# Surrogate-model predictions for possibly hypothetical materials (not first-principles results)

When amorphous SiO<sub>2</sub>/HfO<sub>2</sub> with a mixed-oxide dipole layer (75% Dy, 25% Zr) is calculated with ML-DFT-r2SCAN (remark: a learned potential made the glass; this method failed a lab check; the HfO2 is largely crystalline), the threshold shift is -0.311 V. When Lu<sub>3</sub>Te<sub>2</sub> [Pnnm] is calculated with ML-rev-vdW-DF2, the predicted band gap is 0.00 eV. When amorphous Si74Ba26 oxide is calculated with an ML model of a learned potential, the density is 3.13 g/cm³. We ran ML-DFT-r2SCAN on the dilute limit of Hf doping in Cu [Fm-3m] and found that its heat of solution from its element is 0.60 eV.